Estimates from a network trained on simulations:

crystal & functional & unrelaxed work of separation [J/m²] \\
\hline
Nb$_{2}$CS$_{2}$ contact to ML molybdenum diselenide & ML-r2SCAN+rVV10 & 0.37 \\
monolayer MoSi2N4 on HfN(100) & ML-r2SCAN+rVV10 & 0.83 \\
purple plague (111) contact to ML tin selenide & ML-r2SCAN+rVV10 & 1.16 \\
ruthenium (0001) contact to ML bismuth oxybromide & ML-r2SCAN+rVV10 & 0.61 \\